Estimates for ideal, clean interfaces

P63/mmc AlTi4N3(0001) on Pnma Co2Si(100)
functional: ML-estimated r2SCAN+rVV10
ideal work of separation: 5.2 J/m2

LaCuO3(11-20) [R-3c] on a VNi3(101) [I4/mmm] substrate
functional: ML-estimated r2SCAN+rVV10
ideal work of separation: 5 J/m2

Er(10-11) [P63/mmc] on a Mo(100) [Im-3m] substrate
functional: ML-estimated r2SCAN+rVV10
ideal work of separation: 3.7 J/m2

NdZn(110) [Pm-3m] on a FeNi3(110) [Pm-3m] substrate
functional: ML-estimated r2SCAN+rVV10
ideal work of separation: 3.7 J/m2

Rh(110) [Fm-3m] on a LaSeF(0001) [P63/mmc] substrate
functional: ML-estimated r2SCAN+rVV10
remark: this method failed a lab check: work of separation
ideal work of separation: 1.2 J/m2

TaC(100) [Fm-3m] on a SrSn(001) [Cmcm] substrate
functional: ML-estimated r2SCAN+rVV10
ideal work of separation: 1.1 J/m2

Co2B(110) [I4/mcm] on a Tm(0001) [P63/mmc] substrate
functional: ML-estimated r2SCAN+rVV10
ideal work of separation: 4.5 J/m2

AlAs(100) [F-43m] on a SrZnF4(001) [I41/a] substrate
functional: ML-estimated r2SCAN+rVV10
ideal work of separation: 1.7 J/m2